{"formula": "Pt2Sb2F15", "sg": "P1", "xc": "ML-HSE06", "magnetic moment [μB per atom]": 0.002}
{"formula": "Ca₂Fe₅O₉", "sg": "P4/mmm", "xc": "ML-r2SCANh", "saturation magnetisation μ_0M_s [T]": 0.006}
{"formula": "Ba₆Ce₂PSe", "sg": "P2₁/c", "xc": "ML-r2SCAN+rVV10", "crystal density [g cm⁻³]": 4.25}
{"formula": "Zr₄PtP", "sg": "P4/mcc", "xc": "ML-r²SCAN", "stiffness matrix element C44 [GPa]": 63.8}
{"formula": "PIrTe", "sg": "P2₁3", "xc": "ML-r²SCAN", "sub-gap reflectivity R": 0.366}
{"formula": "Eu₂MgZn₂Sn₂(PO₄)₄", "sg": "P1", "xc": "ML-r2SCAN shifted to the HSE06 gap", "lowest photon energy with direct absorption coefficient α_dir ≥ 1 μm⁻¹ [eV]": 2.31}
{"formula": "Fm-3m TiC(100) on F-43m CuI(110), fit 2", "xc": "ML-r2SCAN+rVV10", "minimum atom–atom distance between film and substrate [Å]": 1.91}
{"formula": "Pd(NH₃)₂(NO₂)₂", "sg": "P2₁2₁2₁", "xc": "ML-r²SCAN", "density of states effective mass for electrons [m0]": 8.5}
{"formula": "Ba₁₂PtIn₃", "sg": "P4/mmm", "xc": "ML-r²SCAN", "transverse speed of sound [km s⁻¹]": 1.33}
{"formula": "N₄H₈CuO₆", "sg": "P1̄", "xc": "ML-r2SCAN+rVV10", "longitudinal sound velocity vL [km s⁻¹]": 4.21}
{"formula": "MnCr2Se2S2", "sg": "F-43m", "xc": "ML-r²SCAN", "mean-field critical temperature [K]": 233}
{"formula": "Se₈H₁₃I₂AsO", "sg": "P2₁", "xc": "ML-r2SCAN+rVV10 shifted to the HSE06 gap", "Abbe number (νd)": 7.0}